Surrogate-model predictions

surrogate r2SCAN+rVV10 predicts that tetragonal CuInS2(110)/perovskite CaSnO3(001) has a work of separation of 1.23 J/m².